Estimated by a model fitted to DFT

Within surrogate r²SCAN+rVV10, beryllium oxide (0001)A with an ilmenite-type calcium stannate (0001) overlayer is found to have an ideal work of separation of 2.7 J m-2.

Within surrogate r²SCAN+rVV10, ZrIr3(111) with an iron(110) overlayer is found to have an ideal work of separation of 5 J m-2.

Within surrogate r²SCAN+rVV10, Ca3Ti2O7(100) with a nickel subsulfide (10-11) overlayer (remark: this method failed a lab check: work of separation) is found to have an ideal work of separation of 1.1 J m-2.

Within surrogate r²SCAN+rVV10, ditungsten carbide (010) with a magnesium(0001) overlayer is found to have an ideal work of separation of 3.1 J m-2.

P4/mmm MnIr(112) on P21/c Pt5Se4(001) was studied in surrogate r²SCAN+rVV10, where its ideal work of separation equals 2.5 J m-2.

Sr2ZnN2(001) with a ThGe(100) overlayer was studied in surrogate r²SCAN+rVV10 (remark: this method failed a lab check: work of separation), where its ideal work of separation equals 0.8 J m-2.

Pm-3m AuZn(100) on Fm-3m DyH2(110) was studied in surrogate r²SCAN+rVV10, where its ideal work of separation equals 2 J m-2.

a ruthenium(0001)/M′-fergusonite-type yttrium tantalate (−111) stack was studied in surrogate r²SCAN+rVV10 (remark: this method failed a lab check: a work of adhesion's change between two substrates), where its ideal work of separation equals 1.2 J m-2.

Within surrogate r²SCAN+rVV10, Pd3Te2(021) with a nickel monosilicide (001) overlayer is found to have an ideal work of separation of 2.5 J m-2.

Within surrogate r²SCAN+rVV10, a cadmium(0001)/hafnium oxide (210) (polar orthorhombic hafnia type) stack (remark: this method failed a lab check: a work of adhesion's change between two substrates) is found to have an ideal work of separation of 0.7 J m-2.

Within surrogate r²SCAN+rVV10, cobalt distannide (110) with a bcc tungsten(111) overlayer is found to have an ideal work of separation of 3.9 J m-2.

R-3m NaLuS2(10-14) on F-43m AlP(110) was studied in surrogate r²SCAN+rVV10, where its ideal work of separation equals 0.9 J m-2.

Within surrogate r²SCAN+rVV10, a CuPd(110)/Sr-ended orthorhombic perovskite-type strontium hafnate (010) stack (remark: this method failed a lab check: a work of adhesion's change between two substrates) is found to have an ideal work of separation of 1.1 J m-2.

Within surrogate r²SCAN+rVV10, Fm-3m Cu(110) on Pm-3m BaSnO3(110) (remark: this method failed a lab check: work of separation) is found to have an ideal work of separation of 1.6 J m-2.

Within surrogate r²SCAN+rVV10, zirconium monogermanide (001) with a tantalum nitride (10-10) (P-6m2) overlayer is found to have an ideal work of separation of 1.6 J m-2.

Within surrogate r²SCAN+rVV10, Pm-3m TmTl(111) on P63/mmc Nb2GaC(0001) is found to have an ideal work of separation of 3.1 J m-2.

Within surrogate r²SCAN+rVV10, Im-3m Mo(110) on C2/c LaNbO4(22-1) (remark: this method failed a lab check: work of separation) is found to have an ideal work of separation of 1.6 J m-2.

Within surrogate r²SCAN+rVV10, SrP(10-10) with a ZrNi3(10-11) overlayer (remark: this method failed a lab check: work of separation) is found to have an ideal work of separation of 2.7 J m-2.

Sr2GeSe4(100) with a potassium lanthanum sulfide (0001) overlayer was studied in surrogate r²SCAN+rVV10, where its ideal work of separation equals 0.7 J m-2.

Fm-3m K2Pt(111) on P42/mnm GeO2(101) was studied in surrogate r²SCAN+rVV10, where its ideal work of separation equals 0.8 J m-2.

Within surrogate r²SCAN+rVV10, P4/mmm MnPt(101) on Pm-3m TaIr3(111) is found to have an ideal work of separation of 4.8 J m-2.

Within surrogate r²SCAN+rVV10, dysprosium(0001) with a VIr3(111) overlayer is found to have an ideal work of separation of 4.2 J m-2.

Nb5N6(0001) with a VIr3(100) overlayer was studied in surrogate r²SCAN+rVV10, where its ideal work of separation equals 2.9 J m-2.

Within surrogate r²SCAN+rVV10, niobium gallium carbide (0001) with a titanium aluminide (110) overlayer is found to have an ideal work of separation of 4.5 J m-2.